# ML estimates for materials that may not exist (not simulated directly)

| Formula | Space group | System | Functional | Remark | Result |
|---|---|---|---|---|---|
| SrYB12 (113) | P4/mmm | - | ML-BEEF-vdW, on RPBE's structures | - | adsorption energy of O by BEEF-vdW -2.0 eV |
| Y2Mn3Ni | P63/mmc | - | ML-r²SCAN | - | plasma frequency 2.0 eV |
| Hf6Zn6O | Fd-3m | neutral O vacancy defect, O-rich growth conditions | ML-r²SCAN | - | formation energy 5.9 eV |
| EuPdSb | Pnma | antimony–palladium anti-site defect pair, charge: 0 | ML-r²SCAN | - | energy to exchange two nearby atoms 1.7 eV |
| Ca3Fe3N5 | Fmmm | (100) surface | ML-r²SCAN | - | ionization potential 3.0 eV |
| MgZn3Hg12Se4S12 | I-42m | diffusion of interstitial Se, path: the easiest | ML-r2SCAN on a learned potential's paths | - | migration barrier 0.3 eV |
| Pd2Ga/Ga2AsSb(001) contact | - | - | ML-r2SCAN with HSE06 band edges | this method failed a lab check | electron barrier 0.2 eV |
| Ba4Te16Pb3Br4 | P4/nnc | - | ML-HSE | - | electronic permittivity 9 |
| LaCoTeO6 | C2221 | - | ML-HSE | - | estimated band gap 3.7 eV |
| GePO4·H2O | C2/c | - | ML-r2SCAN+U and HSE06 | - | static dielectric constant 7 |
| Zn–Ge–Ti–O glass (22.4 at.% Zn, 14.3 at.% Ge, 4.1 at.% Ti and 59.2 at.% O) | - | - | ML-r2SCAN with HSE06's shift | a learned potential made the glass; this method failed a lab check | estimated Tauc gap 3.6 eV |
| TlHBrF | Cm | - | ML-r2SCAN+rVV10 | - | mean electron effective mass 0.5 electron masses |
| LaCuTe2 | P21/c | - | ML-r²SCAN | - | formation energy -1.2 eV per atom |
| PbTeO3 | P21/m | - | ML-DD-r2SCANH with spin-orbit coupling | - | estimated band gap 3.8 eV |
| Si–Ti–O–N glass (26.9 at.% Si, 8.5 at.% Ti, 52.3 at.% O and 12.3 at.% N) | - | - | ML-r²SCAN | a learned potential made the glass | formation energy -2.5 eV/atom |
| amorphous In38Si23Se39 | - | - | ML-r2SCAN+rVV10 | a learned potential made the glass | density 5.1 g/cm³ |
| YTiZn2 (101) | P4/mmm | - | ML-r²SCAN | - | surface energy 1.6 J/m² |
| bilayer Bi2TeS2 | - | - | ML-r2SCAN+rVV10 | this method failed a lab check | work of separation 0.28 J/m² |
| Mn5Pt6Cu (011) | Immm | - | ML-r²SCAN | - | work function 4.3 eV |
| RbK2AgO2 | Pnnm | - | ML-r²SCAN | - | bulk modulus 31 GPa |
| Cs7Ac2LaSiGeS12 | P-1 | Ac vacancy | ML-DD-RSH-CAM | further charges may be stable | transition level above valence band (0/-1) 1.9 eV |
| Mg2RhTe4 (21-2) | Pc | - | ML-r2SCAN+rVV10 | - | surface energy 0.5 J/m² |
| In0.75Ga0.25As/InP, strained to GaSb (001) | - | - | ML-HSE06 + spin-orbit coupling | this method failed a lab check | hole barrier from the first layer into the second 0.3 eV |
| In(101)/Al2O3(0001) (corundum structure) | - | - | ML-r2SCAN+rVV10 | this method failed a lab check | work of separation 0.7 J/m² |